A fitted model's guesses (not simulated directly)

| Formula | Space group | System | Theory | Remark | Result |
|---|---|---|---|---|---|
| amorphous SnO$_2$-HfO$_2$ (41 mol% HfO$_2$, balance SnO$_2$) | - | - | ML-r2SCAN with HSE06's shift | a learned potential made the glass; this method failed a lab check | predicted Tauc gap 3.3 eV |
| GeTe$_8$S$_7$O$_{32}$ | P1 | - | ML-HSE06 | - | energy of formation -1.0 eV per atom |
| hafnium cerium carbide HfCe$_2$C$_3$ | P$\bar{3}$m1 | neutral C vacancy, under carbon-rich conditions | ML-r2SCAN | - | defect formation energy 0.1 eV |
| amorphous Ge33Si31Se25In11 oxide | - | - | ML-r2SCAN | a learned potential made the glass | static dielectric constant 6.4 |
| nickel platinum telluride NiPt$_2$Te$_2$ | C2/c | (11$\bar{1}$) face | ML-r2SCAN+rVV10 | - | work function 4.7 eV |
| CaPaGa$_2$Ge$_3$Pt$_8$ | R$\bar{3}$m | - | ML-r2SCAN | - | predicted band gap 0.0 eV |
| GaBi$_4$ intermetallic | P4/nbm | - | ML-r2SCAN+rVV10 | - | plasma frequency 5.4 eV |
| amorphous Al$_{0.53}$Mg$_{0.28}$La$_{0.19}$O$_{0.14}$N$_{0.81}$ | - | - | ML-r2SCAN with HSE06's shift | a learned potential made the glass; this method failed a lab check | predicted Tauc gap 3.4 eV |
| a-SiO$_2$ covered by crystalline WZrC$_2$ | - | - | ML-r2SCAN | a learned potential made the glass | unrelaxed work of separation 1.0 J/m² |
| orthorhombic BaPd(010)/tetragonal BaTiO$_3$(100) stack | - | - | ML-r2SCAN+rVV10 | this method failed a lab check | work of separation 1.8 J/m² |
| Li$_2$Mg$_2$(SO$_4$)$_3$ | P4$_2$/mcm | - | ML-r2SCAN | - | mean electron mass 0.6 electron masses |
| copper carbide Cu$_4$C | P$\bar{3}$m1 | (10$\bar{1}$1) face | ML-r2SCAN | - | surface energy 1.3 J/m² |
| InSe(0001) [P$\bar{6}$m2] with a monoclinic Bi$_2$O$_3$(010) overlayer | - | - | ML-r2SCAN+rVV10 with HSE06 band edges | - | valence offset (film less substrate) -0.1 eV |
| largely disordered AlPd on amorphous HfSiO4 with 7 O/nm² between them | - | - | ML-r2SCAN | a learned potential made the glass | unrelaxed work of separation 2.8 J/m² |
| amorphous TiO$_2$-SnO$_2$-In$_2$O$_3$-Ga$_2$O$_3$ (40.5 mol% SnO$_2$, 14.3 mol% In$_2$O$_3$ and 4.8 mol% Ga$_2$O$_3$, balance TiO$_2$) | - | - | ML-r2SCAN+rVV10 | a learned potential made the glass | formation energy -2.3 eV/atom |
| amorphous Zr$_{60}$Ni$_{26}$W$_{14}$ | - | - | ML-r2SCAN | a learned potential made the glass | formation energy 0.0 eV/atom |
| Fe8Ni9Sn3Te4O36 | P3c1 | - | ML-r2SCAN | - | hole mass 8 m_e |
| CrFeNi$_2$ intermetallic | I$\bar{4}$m2 | (100) face | an ML model of the study of adsorption in HSE06+D4 (starting from r2SCAN+rVV10's structures) | - | adsorption energy of O by HSE06+D4 -1.2 eV |
| Rb$_2$H$_{10}$SeO$_9$ | R$\bar{3}$m | - | ML-HSE06 | - | predicted band gap 6.0 eV |
| ScNi2Ga on Si(111) | - | - | ML-r2SCAN with HSE06 band edges | this method failed a lab check | electron barrier 0.3 eV |
| Ba3Ge2S2 | P2/c | (111) surface | ML-r2SCAN | - | ionization potential 2.9 eV |
| BiGaO$_3$–BiAlO$_3$ heterointerface on a (001) NaNbO$_3$ substrate | - | - | an ML model of a dielectric-dependent hybrid + spin-orbit coupling | this method failed a lab check | electron barrier from the first layer into the second -0.7 eV |
| Cd2SnSiP4 | I-4 | In on Cd's site | an ML model of the study of a defect (r2SCAN, against HSE06's band edges, with one trapped carrier's self-interaction removed) | further charges may be stable | defect's formation energy in mid-gap, under the growth that favours it 0.1 eV |
| Ba6Ca4V6O25 | Pc | - | ML-r2SCAN | - | electronic permittivity by r2SCAN 3.5 |
| Ba4Bi2Cd2O10(O2) | Amm2 | - | ML-r2SCAN+rVV10 | - | energy of formation -1.9 eV per atom |
| TaNi2Ga on Si(001), with segregated Zr | - | - | ML-r2SCAN | - | interface energy 0.3 J/m² |
| Ti$_2$CuAu intermetallic | Cmm2 | - | ML-r2SCAN | - | bulk modulus 149 GPa |
| BaCaB$_5$O$_9$Cl·H$_2$O | P1 | - | ML-r2SCAN | - | electronic permittivity 2.8 |
| amorphous B$_{0.43}$Bi$_{0.34}$Si$_{0.23}$O$_{1.1}$N$_{0.35}$ | - | - | ML-r2SCAN+rVV10 | a learned potential made the glass | formation energy -1.9 eV/atom |
| NiSbO$_4$ | P2/c | - | ML-r2SCAN | - | energy of formation -1.3 eV per atom |
| cesium chloride CsCl$_2$ | I4/mmm | - | ML-r2SCAN+rVV10 | - | mean electron mass 3 electron masses |
| TiFAs | Pnma | neutral Ti vacancy, Ti-rich | ML-r2SCAN | - | defect formation energy 3.8 eV |